Machine-learning estimates, not calculations

formula & functional & remark & work of separation [J/m²] \\
\hline
Pbca zinc monoantimonide (010) covered by Fm-3m thorium monophosphide (100) & ML-r2SCAN+rVV10 & this method failed a lab check: work of separation & 1 \\
R-3m Ti8C5 (01-12) covered by Pm-3m NbRh3 (100) & ML-r2SCAN+rVV10 & - & 4.2 \\
Fm-3m calcium fluoride (111) covered by Pm-3m SmRh (111) & ML-r2SCAN+rVV10 & this method failed a lab check: work of separation & 0.8 \\
P4_2/mnm zinc antimonate (100) covered by Fm-3m rhodium (111) & ML-r2SCAN+rVV10 & this method failed a lab check: work of separation & 1.9 \\
Pm-3m Ni3Si(111) on P6/mmm ZrB2(0001) & ML-r2SCAN+rVV10 & - & 5 \\
C2/m SrBi2O4 (100) covered by P-62m sodium peroxide (10-10) & ML-r2SCAN+rVV10 & - & 0.8 \\
P-3m1 magnesium iodide (0001) covered by R-3m HgIn (01-12) & ML-r2SCAN+rVV10 & this method failed a lab check: work of separation & 0.3 \\
Cmcm hafnium pentatelluride (010) covered by Pmn2_1 tungsten ditelluride (001) & ML-r2SCAN+rVV10 & - & 0.2 \\
interface between cobalt aluminide (110) and magnesium titanate (0001) (ilmenite type) & ML-r2SCAN+rVV10 & this method failed a lab check: a work of adhesion's change between two substrates & 0.8 \\
P6_3mc gallium nitride (10-10) covered by Fd-3m YIr2 (100) & ML-r2SCAN+rVV10 & this method failed a lab check: work of separation & 2.9 \\
Pnma lead bromide (001) covered by P6_3/mmc AlTi4N3 (0001) & ML-r2SCAN+rVV10 & this method failed a lab check: work of separation & 2 \\
interface between silver (001) and TaN-terminated tantalum nitride (10−11) (tungsten carbide structure) & ML-r2SCAN+rVV10 & this method has passed no lab check, and failed one on pairs that react & 2 \\
Pnma MoGe2(100) on Cmcm Ca3VN3(010) & ML-r2SCAN+rVV10 & this method failed a lab check: work of separation & 1.2 \\
Cmcm Pd3S(001) on I-42m Cu2CdGeTe4(110) & ML-r2SCAN+rVV10 & this method failed a lab check: work of separation & 1.7 \\
P6/mmm titanium diboride (0001) covered by R-3m molybdenum diboride (10-14) & ML-r2SCAN+rVV10 & - & 5.5 \\
C2/m HgCdO2(100) on Fm-3m CaF2(110) & ML-r2SCAN+rVV10 & - & 0.5 \\